{"formula": "monoclinic yttrium orthoarsenate", "sg": "P2_1/c", "xc": "ML-r²SCANh", "static dielectric constant": 12}
{"formula": "orthorhombic RaGe6N8", "sg": "Imm2", "xc": "ML-r2SCAN", "static dielectric constant": 13}
{"formula": "monoclinic Bi2NiO4(TeO3)2", "sg": "C2/c", "xc": "ML-r²SCAN and r²SCAN+rVV10", "static dielectric constant": 20}
{"formula": "rhombohedral BrFeF6", "sg": "R-3", "xc": "ML-r²SCAN+U and HSE06", "static dielectric constant": 8}
{"formula": "hexagonal Sc2O2Se", "sg": "P6_3/mmc", "xc": "ML-r2SCAN", "static dielectric constant": 17}
{"formula": "tetragonal Cs4TmFe2AgS7", "sg": "I4cm", "xc": "ML-r²SCAN and r²SCAN+rVV10", "static dielectric constant": 10}
{"formula": "Sn3O2F2", "sg": "Fdd2", "xc": "ML-r²SCAN and r²SCAN+rVV10", "static dielectric constant": 14}
{"formula": "CsTiPSe5", "sg": "P-1", "xc": "ML-r²SCAN and r²SCAN+rVV10", "static dielectric constant": 10}
{"formula": "rhombohedral Li2Sr6Ti16O39", "sg": "R3", "xc": "ML-r²SCANh", "static dielectric constant": 39}
{"formula": "tetragonal Fr3InGa8", "sg": "I-4m2", "xc": "ML-r2SCAN", "static dielectric constant": 32}
{"formula": "orthorhombic Sr2LaTa3O11", "sg": "Immm", "xc": "ML-r²SCAN+U and HSE06", "static dielectric constant": 42}
{"formula": "rhombohedral NaScO2", "sg": "R-3m", "xc": "ML-r2SCAN", "static dielectric constant": 14}
{"formula": "monoclinic Cs2Cd(SO4)2", "sg": "C2/c", "xc": "ML-r2SCAN", "static dielectric constant": 7}
{"formula": "triclinic RbSb2Se4", "sg": "P-1", "xc": "ML-r²SCAN and r²SCAN+rVV10", "static dielectric constant": 25}
{"formula": "cubic Mg2Ti3O8", "sg": "P4_332", "xc": "ML-r2SCAN", "static dielectric constant": 20}
{"formula": "monoclinic Ta4In3FeO16", "sg": "C2", "xc": "ML-r2SCAN", "static dielectric constant": 27}
{"formula": "BaRuO5", "sg": "R-3c", "xc": "ML-r2SCAN", "static dielectric constant": 11}
{"formula": "monoclinic CoAg2BP4O16", "sg": "P2_1/m", "xc": "ML-r²SCAN+U and HSE06", "static dielectric constant": 9}
{"formula": "orthorhombic CdCaAs4", "sg": "F222", "xc": "ML-r²SCANh", "static dielectric constant": 18}
{"formula": "orthorhombic GeSeS", "sg": "I2_12_12_1", "xc": "ML-r2SCAN", "static dielectric constant": 8}
{"formula": "orthorhombic AcTaO4", "sg": "Cmc2_1", "xc": "ML-r2SCAN", "static dielectric constant": 54}
{"formula": "monoclinic Rb3Mn4Zn3H2Cl19", "sg": "C2/c", "xc": "ML-r²SCAN+U and HSE06", "static dielectric constant": 7}
{"formula": "orthorhombic LaCrTeSe2", "sg": "Pnma", "xc": "ML-r²SCAN and PBEsol+U", "static dielectric constant": 25}
{"formula": "tetragonal potassium ozonide", "sg": "I4/mcm", "xc": "ML-r²SCAN, with HSE06's ε∞", "static dielectric constant": 4.8}
{"formula": "NaZnSnPS", "sg": "R3m", "xc": "ML-r2SCAN", "static dielectric constant": 16}
{"formula": "rhombohedral CaHf4Mg3F24", "sg": "R-3", "xc": "ML-r²SCAN+U and HSE06", "static dielectric constant": 6.4}
{"formula": "triclinic PrCoF6", "sg": "P-1", "xc": "ML-r²SCAN+U and HSE06", "static dielectric constant": 11}
{"formula": "rhombohedral MgGa2TiO6", "sg": "R-3", "xc": "ML-HSE06", "static dielectric constant": 20}
{"formula": "monoclinic zinc diarsenide", "sg": "C2/c", "xc": "ML-r2SCAN", "static dielectric constant": 15}
{"formula": "trigonal RaBiPtO6", "sg": "P312", "xc": "ML-r²SCANh", "static dielectric constant": 13}
{"formula": "monoclinic MgInGaCuO5", "sg": "P2/c", "xc": "ML-r2SCAN", "static dielectric constant": 11}
{"formula": "cubic potassium hexachlorohafnate(IV)", "sg": "Fm-3m", "xc": "ML-r²SCAN and r²SCAN+rVV10", "static dielectric constant": 8}